Surrogate-model predictions

Task: estimate the ML-predicted r2SCAN result for Ge hopping between interstitial positions in zinc-blende GaP (singly positive).
Answer: migration barrier 0.95 eV

Q: What does surrogate r2SCAN give for Sc migration by the vacancy mechanism in ZnS (F-43m) (zinc-blende, on Zn's site, paired with a vacancy of Zn, charge -1)?
A: The migration barrier is 1.41 eV.

Q: What does ML-predicted HSE06 give for a defect pair of substitutional Ta on the Ge site and substitutional Ba on the Ge site (TaGe–BaGe) in rutile GeO₂ (P4₂/mnm)?
A: The E_bind (isolated defects minus complex) for Ba_Ge• + Ta_Ge• ⇌ (Ba_Ge–Ta_Ge)•• is 0.21 eV.

Task: estimate the surrogate HSE06 result for a defect pair of N in an interstitial position and substitutional Be on the Hf site (Nᵢ–Be_Hf) in monoclinic HfO₂ (P2₁/c).
Answer: E_bind (isolated defects minus complex) for Be_Hf′′ + Nᵢ•• ⇌ (Be_Hf–Nᵢ)× 3.09 eV

Task: estimate the ML-estimated HSE06 result for a defect pair of substitutional Y on the Mo site and substitutional Si on the Mo site (YMo–SiMo) in 2H-MoS₂.
Answer: E_bind (isolated defects minus complex) for Si_Mo′ + Y_Mo′′ ⇌ (Si_Mo–Y_Mo)′′′ -0.08 eV

Q: What does surrogate HSE06 give for V_Al-mediated Nb_Al diffusion in θ-Al₂O₃ (doubly negative)?
A: The migration barrier is 2.81 eV.

Q: What does ML-predicted HSE06 give for a defect pair of Li in an interstitial position and substitutional C on the O site (Liᵢ–C_O) in sinoite (Si₂N₂O)?
A: The E_bind (isolated defects minus complex) for C_O× + Liᵢ• ⇌ (C_O–Liᵢ)• is 0.22 eV.

Q: What does estimated HSE06 give for a defect pair of substitutional Ta on the Zr site and substitutional Sb on the Zr site (TaZr–SbZr) in monoclinic ZrO₂ (P2₁/c)?
A: The E_bind (isolated defects minus complex) for neutral pair from neutral constituents is 1.58 eV.